Estimated by a model fitted to DFT

According to surrogate r2SCAN+rVV10, a Fm-3m Au(111)/C2/m HgCdO2(100) stack (remark: this method failed a lab check: work of separation) has a work of separation of 0.97 J/m².
According to surrogate r2SCAN+rVV10, a F-43m InP(110)/Ama2 Sr2SnS4(100) stack has a work of separation of 0.56 J/m².
At the surrogate r2SCAN+rVV10 level, an I41/amd Mo2N(001)/I4/mmm Mn2Au(001) stack shows a work of separation of 3.04 J/m².
At the surrogate r2SCAN+rVV10 level, a Pm-3m YPd3(100)/F-43m LiAlSi(110) stack (remark: this method failed a lab check: work of separation) shows a work of separation of 3.29 J/m².
According to surrogate r2SCAN+rVV10, a P-6m2 LiPd(0001)/Fm-3m Ir(111) stack has a work of separation of 4.21 J/m².
According to surrogate r2SCAN+rVV10, Fm-3m Cu(110) on P3121 GeO2(10-11) (remark: this method failed a lab check: work of separation) has a work of separation of 1.93 J/m².
According to surrogate r2SCAN+rVV10, an Im-3m Nb(100)/Fm-3m PtIn2(111) stack has a work of separation of 2.55 J/m².
According to surrogate r2SCAN+rVV10, a Pm-3n V3Sb(111)/P21/c Ag2SiS3(10-1) stack (remark: this method failed a lab check: work of separation) has a work of separation of 2.15 J/m².